Q: What does ML-r2SCAN+rVV10 and r2SCAN give for orthorhombic LiBiHfS<sub>4</sub> (Imma)?
A: The wavenumber ν̃ of the most intense IR line is 145 cm⁻¹.